These calculated values have been blurred a little, so none is exact

crystal & symmetry & system & theory & remark & result \\
\hline
3C-SiC & - & V_C defect and a single N atom replacing C side by side & approximate HSE06 & - & transition level above valence band (+2/+1) 1.45 eV \\
wurtzite AlN & P63mc & Ge_Al-Y_Al complex & approximate HSE06 & the host may rearrange around Ge_Al–Y_Al(-1) & thermodynamic +1/-1 level above the valence band 4.2 eV \\
α-Al2O3 & - & Si-on-Al substitution paired with C substituting for Al at nearest-neighbour distance & approximate HSE06 & C_Al–Si_Al(-2) has rearranged away from the named sites; the host may rearrange around C_Al–Si_Al(-2); C_Al–Si_Al(-3) has rearranged away from the named sites; the host may rearrange around C_Al–Si_Al(-3) & -2/-3 charge-state transition energy above the VBM 6.4 eV \\
monoclinic ZrO2 & - & complex of Ge at a Zr site and Mg in place of one Zr atom & approximate HSE06 & - & (-2/-4) level measured from the valence band maximum 4.07 eV \\
ZrSiO4 & I41/amd & nearest-neighbor pair of interstitial H and F replacing an O atom & approximate HSE06 & - & neutral-state association energy 3.32 eV \\
CaF2 & Fm-3m & La substituting for Ca paired with a Na atom occupying a Ca site & approximate HSE06 & - & (0/-1) level measured from the valence band maximum 9.23 eV \\
Nb & Im-3m & vacancy-mediated Mn diffusion, bcc, on Nb's site, paired with a vacancy of Nb & approximate r2SCAN & - & kinetic barrier to long-range diffusion (in all three dimensions) 0.6 eV \\
zinc-blende InP & - & Al_In–V_In pair with charge -3 & approximate r2SCAN & - & long-range migration barrier (in all three dimensions) 2.14 eV \\
bulk 2H-WSe2 & - & Cl on Se's site next to interstitial H & approximate HSE06 & - & binding energy of the +1 complex 0.33 eV \\
wurtzite GaN & - & first-neighbour pair formed by substitutional Li on the Ga site and In on the Ga sublattice & approximate HSE06 & - & ε(-1/-2) above the valence band maximum 1.2 eV \\
β-Ga2O3 & - & Be replacing a Ga atom paired with Li in place of one Ga atom & approximate HSE06 & the host may rearrange around Be_Ga–Li_Ga(+2) & binding energy (positive if they attract) (Be_Ga(+1) + Li_Ga(+1) → Be_Ga–Li_Ga(+2)) 0.67 eV \\
zinc-blende ZnS & - & Na_Zn-H_i pair & approximate HSE06 & - & binding energy (positive if they attract) (Na_Zn(-1) + H_i(+1) → Na_Zn–H_i(0)) 0.46 eV \\